Q: What does ML-DFT (r2SCAN) give for ScPt3 on Si(110), with segregated Li?
A: The interface energy is -0.4 J/m².

Task: estimate the ML-DFT (r2SCAN) result for the Cr3Ge/Ga2AsSb(110) metal-semiconductor junction.
Answer: interface energy 1.7 J/m²

Q: What does ML-DFT (r2SCAN) give for the Rh/BeTe(110) metal-semiconductor junction?
A: The interface energy is 0.5 J/m².

Q: What does ML-DFT (r2SCAN) give for the Ca5Sb3/InGaAs2(001) metal-semiconductor junction?
A: The interface energy is -0.5 J/m².

Q: What does ML-DFT (r2SCAN) give for the Dy/BeTe(110) metal-semiconductor junction?
A: The interface energy is -1.9 J/m².

Task: estimate the ML-DFT (r2SCAN) result for the ZrGa/Ge(001) metal-semiconductor junction.
Answer: interface energy 0.2 J/m²

Q: What does ML-DFT (r2SCAN) give for the NiAs2/GaP(110) metal-semiconductor junction?
A: The interface energy is 1.0 J/m².

Task: estimate the ML-DFT (r2SCAN) result for the RhO2/α-Ga2O3(0001) metal-semiconductor junction.
Answer: interface energy 1.4 J/m²

Q: What does ML-DFT (r2SCAN) give for LuSi on Ga2AsSb(110)?
A: The interface energy is 0.1 J/m².

Q: What does ML-DFT (r2SCAN) give for the Eu/c-BN(001) metal-semiconductor junction?
A: The interface energy is 2.3 J/m².

Task: estimate the ML-DFT (r2SCAN) result for the Pt3In/BAs(110) metal-semiconductor junction.
Answer: interface energy 0.8 J/m²

Q: What does ML-DFT (r2SCAN) give for the Ni3Ge/ZnO(10-10) metal-semiconductor junction?
A: The interface energy is 1.5 J/m².

Task: estimate the ML-DFT (r2SCAN) result for the Hf5Ge3/ZnS(110) metal-semiconductor junction.
Answer: interface energy 0.1 J/m²

Q: What does ML-DFT (r2SCAN) give for the IrGe/GaAs(001) metal-semiconductor junction?
A: The interface energy is 1.0 J/m².

Q: What does ML-DFT (r2SCAN) give for the ZrGe2/CdSe(10-10) metal-semiconductor junction?
A: The interface energy is -0.3 J/m².

Task: estimate the ML-DFT (r2SCAN) result for the Sn/CdSe(10-10) metal-semiconductor junction.
Answer: interface energy 0.3 J/m²

Q: What does ML-DFT (r2SCAN) give for the Pt5Ga3/GaSb(001) metal-semiconductor junction?
A: The interface energy is 0.3 J/m².

Task: estimate the ML-DFT (r2SCAN) result for the TaSn2/6H-SiC(0001) metal-semiconductor junction.
Answer: interface energy 1.8 J/m²

Q: What does ML-DFT (r2SCAN) give for the Nb4N5/ZnSe(001) metal-semiconductor junction?
A: The interface energy is 1.2 J/m².

Task: estimate the ML-DFT (r2SCAN) result for the MgAu/SiGe(110) metal-semiconductor junction.
Answer: interface energy 0.9 J/m²

Q: What does ML-DFT (r2SCAN) give for the TaSi2/3C-SiC(001) metal-semiconductor junction?
A: The interface energy is 2.7 J/m².

Task: estimate the ML-DFT (r2SCAN) result for the ScSn2/4H-SiC(000-1) metal-semiconductor junction.
Answer: interface energy 1.2 J/m²

Task: estimate the ML-DFT (r2SCAN) result for the ScAs/ZnO(10-10) metal-semiconductor junction.
Answer: interface energy -1.6 J/m²

Q: What does ML-DFT (r2SCAN) give for the LaPt5/diamond(001) metal-semiconductor junction?
A: The interface energy is 4.2 J/m².